Calculated results with some random noise added

## α-quartz SiO2, complex of a Ga atom occupying a Si site and Ge substituting for Si
approximate HSE06 results
transition level above valence band (+1/0): -0.4 eV

## 4H-SiC (space group P63mc), F on the C site next to a C vacancy
approximate HSE06 results
+1/0 thermodynamic level (from VBM): 2.21 eV

## monoclinic ZrO2, C at a site normally held by O with C at a site normally held by O as its nearest neighbour
approximate HSE06 results
remark: a level of C_O–C_O may be missing
transition level above valence band (+4/+2): 1.73 eV

## bixbyite Sc2O3, nearest-neighbour configuration of N substituting for O and N occupying one O site
approximate HSE06 results
+3/+2 level, VBM-referenced: 1.64 eV

## wurtzite AlN (space group P63mc), first-neighbour pair formed by one Li atom in place of a host Al atom and C at a site normally held by N
approximate HSE06 results
remark: C_N–Li_Al(+5) can rearrange into a lower defect; C_N–Li_Al(+5) may not be converged; C_N–Li_Al(+4) can rearrange into a lower defect; C_N–Li_Al(+4) may not be converged; C_N–Li_Al can rearrange into a lower defect
+5/+4 level relative to the VBM: 0.68 eV

## diamond cubic Si, In at a site normally held by Si adjacent to Se substituting for Si
approximate HSE06 results
remark: at or just beyond a band edge in HSE06
transition level above valence band (0/-1): 1.05 eV

## rhombohedral LaAlO3 (space group R-3c), nearest-neighbour configuration of the Ca_La substitutional defect and a vacancy on the O sublattice
approximate HSE06 results
transition level above valence band (0/-1): 4.11 eV

## alpha-Al2O3 (space group R-3c), fluorine at an oxygen site beside carbon on the oxygen site
approximate HSE06 results
transition level above valence band (+1/0): 3.02 eV

## monoclinic HfO2 (space group P21/c), Mg_Hf substitutional defect directly beside Zr on the Hf sublattice
approximate HSE06 results
transition level above valence band (0/-2): 1.38 eV

## h-BN (space group P63/mmc), nearest-neighbour pair of the Al-on-B substitution and the V_B defect
approximate HSE06 results
remark: Al_B–v_B(0) has rearranged away from the named sites
ε(0/-1) above the valence band maximum: 3.17 eV

## wurtzite GaN (space group P63mc), complex of the Li_Ga substitutional defect and C occupying one N site at nearest-neighbour separation
approximate HSE06 results
remark: C_N–Li_Ga can rearrange into a lower defect
ε(+1/-2) above the valence band maximum: 0.69 eV

## bulk 2H-WS2, Cl on S's site next to O on S's site
approximate HSE06 results
ε(+1/0) referenced to the valence band edge: 1.16 eV

## β-Ga2O3, Si_Ga substitutional defect and one Ge atom in place of a host Ga atom side by side
approximate HSE06 results
remark: at or just beyond a band edge in HSE06
+2/0 level, VBM-referenced: 4.14 eV

## diamond, interstitial C beside Al replacing a C atom
approximate HSE06 results
remark: Al_C–C_i(+2) has rearranged away from the named sites
transition level for +2/0 relative to the VBM: 0.91 eV

## β-Si3N4, O_i defect in the first coordination shell of the Si monovacancy
approximate HSE06 results
remark: v_Si–O_i(0) can rearrange into a lower defect; v_Si–O_i(-1) can rearrange into a lower defect; v_Si–O_i can rearrange into a lower defect
E(0/-1) − E_VBM: 1.51 eV

## hafnon, HfSiO4, P_Si-H_i complex
approximate HSE06 results
E(0/-2) − E_VBM: 5.79 eV

## hexagonal La2O3 (space group P-3m1), substitutional Sr on the La sublattice beside a N_O substitution
approximate HSE06 results
remark: the host may rearrange around N_O–Sr_La(+4); N_O–Sr_La(+4) may not be converged
(+4/+3) level measured from the valence band maximum: 1.73 eV

## SiGe, ordered as zinc blende (the real alloy is random), boron atom occupying a silicon site next to a vacant germanium site
approximate HSE06 results
remark: B_Si–v_Ge(+1) can rearrange into a lower defect; B_Si–v_Ge(0) can rearrange into a lower defect; at or just beyond a band edge in HSE06
thermodynamic +1/0 level above the valence band: -0.2 eV

## HfZrO4 (space group Pc), Mg on Hf's site next to W on Hf's site, an ordered alloy
approximate HSE06 results
remark: the host may rearrange around Mg_Hf–W_Hf(+3); the host may rearrange around Mg_Hf–W_Hf(+2)
transition level for +3/+2 relative to the VBM: 0.6 eV

## bulk 2H-MoS2, substitutional C on the S site in the first coordination shell of F at a site normally held by S
approximate HSE06 results
E(-1/-2) − E_VBM: 1.15 eV

## zinc-blende GaAs (space group F-43m), Cu on Ga's site next to interstitial H
approximate HSE06 results
transition level above valence band (0/-1): 0.06 eV

## ZrSiO4 (space group I41/amd), P on Si's site next to a vacancy of Si
approximate HSE06 results
remark: the host may rearrange around P_Si–v_Si(+2); P_Si–v_Si(+1) can rearrange into a lower defect; the host may rearrange around P_Si–v_Si(+1); P_Si–v_Si can rearrange into a lower defect; a lower state of P_Si–v_Si(+2) may be missing
transition level above valence band (+2/+1): 1.45 eV

## wurtzite ZnO (space group P63mc), In_Zn-N_O complex
approximate HSE06 results
transition level above valence band (+1/0): -0.09 eV

## Cu2O (space group Pn-3m), O monovacancy paired with Zn occupying one Cu site at nearest-neighbour distance
approximate HSE06 results
transition level above valence band (0/-1): 2.27 eV